| formula | symmetry | case | functional | remark | result |
|---|---|---|---|---|---|
| Mn2Cr2SbIr4Ru | R3m | - | ML-DFT-r2SCAN | - | ΔE_f -0.3 eV/atom |
| Ti2GaO | P63/mmc | neutral vacancy on the Ga sublattice (V(Ga)), μ_Ga at the Ga-rich limit | ML-DFT-r2SCAN | - | formation enthalpy 2.5 eV |
| Ir3S6Cl2 | I-4m2 | - | ML-DFT-r2SCAN | - | ΔE_f -0.5 eV/atom |
| ZnMoF6 | R-3 | - | ML-r²SCAN+U | - | CBM effective mass 23 mₑ |
| ZrVRuRh | P4/nmm | - | ML-DFT-r2SCAN | - | Drude plasma energy ħΩ_p 3.5 eV |
| non-crystalline Si15.8Al14.3Ca8.5O61.5 | - | - | ML-DFT-r2SCAN | a learned potential made the glass | ε(0) 7.2 |
| F-43m ZnS(110) on Pnma SrH2(100) | - | - | ML-r²SCAN+rVV10 with HSE06 band edges | - | valence band step from SrH2 to ZnS 0.5 eV |
| monolayer HfS2 on Au(111) | - | - | ML-r²SCAN+rVV10 with HSE06 band edges | this method failed a lab check | electron Schottky barrier 0.3 eV |
| MgSnP2 | Pna21 | at 300 K | ML-DFT-r2SCAN | - | isotopically pure κ_ph 18 W/m-K |
| KTaO3/Y0.5La0.5ScO3 heterojunction, pseudomorphic on NdGaO3(001) | - | - | an ML model of a dielectric-dependent hybrid + SOC | this method failed a lab check | valence band step from La0.5Y0.5ScO3 to KTaO3 -0.3 eV |
| NiHfF6 | R-3 | (0001) face | ML-r²SCAN+rVV10 | - | E_vac − E_VBM 8.6 eV |
| Zr2Pd/4H-SiC(0001) Schottky contact | - | - | ML-r²SCAN with HSE06 band edges | this method failed a lab check | electron Schottky barrier 1.1 eV |